Values estimated by a neural network.

When the junction between β-Al0.25In0.5Ga1.25O3 and β-Ga0.75Al1.25O3 on β-Ga2O3(010) is calculated with an ML model of a dielectric-dependent hybrid with spin–orbit coupling (remark: this method failed a lab check), the electron barrier from the first layer into the second is 1.60 eV.

We ran ML-r²SCAN on P-doped Rh at 650 K and found that its free energy of segregation to grain boundaries is -1.47 eV.

We ran ML-r²SCAN on Zn2Ni6CN (space group P4/mmm) and found that its resistivity at 300 K is 53 μΩ cm.

We ran ML-r²SCAN+rVV10 on a-ZnSnInGaOx (Zn:Sn:In:Ga = 43:26:22:9) (remark: a learned potential made the glass) and found that its density is 6.24 g/cm³.

We ran ML-r²SCAN on Ni3FeTi8 (space group P4/mmm) and found that its plasma frequency is 3.69 eV.

We ran ML-r²SCAN on Zn2GaVN4 (space group I-4) and found that its static permittivity is 14.2.

When the (100) facet of Sc2Te2O5 (space group C2/c) (from the bulk band edges) is calculated with ML-r²SCAN, the ionization potential is 4.72 eV.

When Rh3Se8 (space group R-3) is calculated with ML-HSE, the predicted band gap is 0.00 eV.

When the a-SiO2/a-HfO2 interface with Sn–La oxide interlayer (cation ratio 50:50) is calculated with ML-r²SCAN (remark: a learned potential made the glass; this method failed a lab check; the HfO2 is largely crystalline), the threshold shift is -0.365 V.

When the RbHoS2 (0001) [R-3m]/La4Ti3O12 (0001) [R-3] interface is calculated with ML-r²SCAN+rVV10 (remark: this method failed a lab check), the work of separation is 0.57 J/m².

When the (10-11) facet of WTe2 (space group P63/mmc) is calculated with ML-r²SCAN+rVV10, the ionization potential is 4.84 eV.

We ran ML-HSE06 with spin–orbit coupling on the junction between In0.3125Ga0.6875As0.375Sb0.625 and GaSb on GaSb(110) (remark: this method failed a lab check) and found that its hole barrier from the first layer into the second is -0.15 eV.

We ran ML-r²SCAN+rVV10 on amorphous Hf58Zr21Ti21 oxide (remark: a learned potential made the glass) and found that its Young's modulus is 143 GPa.

We ran ML-r²SCAN on a-Si-B-O-N (cation ratio Si:B = 90:10, N/(N+O) = 0.5) (remark: a learned potential made the glass) and found that its static dielectric constant is 5.88.

When the Sc2Si2O7 (010) [C2/m]/SrF2 (111) [Fm-3m] interface is calculated with ML-r²SCAN+rVV10 (remark: this method failed a lab check), the work of separation is 1.02 J/m².

We ran ML-r²SCAN+rVV10 with HSE06 band edges on CuSe2 (010) [Pnnm] on Ge4As2Te7 (0001) [R-3m] (remark: this method failed a lab check) and found that its electron barrier is 0.40 eV.

When Sr2Ni2ZrS5 (space group C2/m) is calculated with ML-GGA-PBEsol, the energy of formation is -1.44 eV per atom.

When Mg2NaH5 (space group Cmcm) is calculated with ML-r²SCAN, the electronic permittivity is 3.25.

We ran ML-r²SCAN+rVV10 with HSE06 band edges on a CdS (10-10) [P63mc]/Cu3VSe4 (100) [P-43m] heterostructure and found that its valence offset (film less substrate) is -0.76 eV.

When the antimony self-interstitial (Sb(i)) in GaAlSb2 (space group R3m) (at the allowed chemical potentials that minimize its formation energy) is calculated with ML-r²SCAN with HSE06 band edges (remark: further charges may be stable), the formation energy with Fermi level in mid gap is 3.33 eV.

We ran an ML model of the study of a defect (r²SCAN, against HSE06's band edges) on interstitial Au in BaZnSbTe4 (space group C2) (remark: further charges may be stable) and found that its defect's formation energy in mid-gap, under the growth that favours it is 0.55 eV.

We ran ML-r²SCAN on a-Si-Al-Y-O-N (cation ratio Si:Al:Y = 70:23:7, N/(N+O) = 0.1) (remark: a learned potential made the glass) and found that its formation energy is -2.79 eV/atom.

We ran ML-HSE on the (100) facet of ZnNaAsS4 (space group I-4) (from the bulk band edges) and found that its ionization potential is 7.08 eV.

We ran ML-r²SCAN and HSE06 on ZnAc2BaO5 (space group Pnma) and found that its static permittivity is 26.8.